# Machine-learning estimates (not first-principles results)

ML-r2SCAN meta-GGA run on HgC6As (space group #216), paired As-on-Hg and Hg-on-As antisites, charge: 0 finished: defect formation energy E_form of a closely spaced antisite pair = 1.71 eV
ML-RPBE run on (0001) La3Rh7Zn2 surface (space group #166) finished: ΔE_O (RPBE) = -0.71 eV
ML-r2SCAN with HSE06's shift run on a-P–Te–Se (24 at.% P, 30 at.% Te and 46 at.% Se) (remark: a learned potential made the glass; this method failed a lab check) finished: estimated Eg (Tauc) = 1.01 eV
ML-HSE06 hybrid DFT run on HfScGa3Bi2O11 (space group #5) finished: estimated energy band gap = 4.31 eV
ML-DD-r2SCANH with spin-orbit coupling run on In24IrB7N32 (space group #1) finished: estimated energy band gap = 1.00 eV
ML-r2SCAN+rVV10 run on In3AlP4 (space group #121), paired Al-on-In and In-on-Al antisites, charge: 0 finished: defect formation energy E_form of a closely spaced antisite pair = -0.02 eV
ML-r2SCAN meta-GGA run on (10-11) MnTa3S8 surface (space group #186) finished: WF = 5.21 eV
ML-r2SCAN meta-GGA run on YScPd4Sn2 (space group #166) finished: shear elastic modulus = 34.0 GPa